- nickel disilicide (111)/monolayer WSSe (S side down): ML-r²SCAN+rVV10 with HSE06 band edges (remark: this method failed a lab check) electron barrier height 0.54 eV
- bismuth(01-12)/monolayer MoSi2N4: ML-r²SCAN+rVV10 with HSE06 band edges (remark: this method failed a lab check) electron barrier height 0.38 eV
- niobium nitride (100)/monolayer α-In2Se3 (tetrahedral indium down): ML-r²SCAN+rVV10 with HSE06 band edges (remark: this method failed a lab check) electron barrier height 0.00 eV
- monolayer WSi2N4 on graphite: ML-r²SCAN+rVV10 with HSE06 band edges (remark: this method failed a lab check) electron barrier height 1.62 eV
- rhodium ditelluride/monolayer tungsten disulfide: ML-r²SCAN+rVV10 with HSE06 band edges (remark: this method failed a lab check) electron barrier height 1.12 eV
- monolayer ZrNCl on Sb(0001): ML-r²SCAN+rVV10 with HSE06 band edges (remark: this method failed a lab check) electron barrier height 0.22 eV
- iridium(111)/monolayer α-In2Se3 (octahedral indium down): ML-r²SCAN+rVV10 with HSE06 band edges (remark: this method failed a lab check) electron barrier height -0.28 eV
- gold(111)/monolayer platinum ditelluride: ML-r²SCAN+rVV10 with HSE06 band edges (remark: this method failed a lab check) electron barrier height 0.74 eV
- tantalum carbide (100)/monolayer molybdenum ditelluride: ML-r²SCAN+rVV10 with HSE06 band edges (remark: this method failed a lab check) electron barrier height 0.27 eV
- monolayer MoSSe (S side down) on Mg(0001): ML-r²SCAN+rVV10 with HSE06 band edges (remark: this method failed a lab check) electron barrier height 0.30 eV
- magnesium(0001)/monolayer h-BN: ML-r²SCAN+rVV10 with HSE06 band edges (remark: this method failed a lab check) electron barrier height 2.53 eV
- zirconium silicon selenide/monolayer gallium telluride: ML-r²SCAN+rVV10 with HSE06 band edges (remark: this method failed a lab check) electron barrier height 1.33 eV